Calculated results with some random noise added

We ran approximate HSE06 on interstitial Li beside a Cu_Ga substitution in zinc-blende GaAs and found that its transition level above valence band (0/-1) is 0.12 eV.

We ran approximate HSE06 on S on C's site next to interstitial C in 4H-SiC (remark: S_C–C_i(+2) is lower with its parts further apart) and found that its transition level above valence band (+2/+1) is 0.46 eV.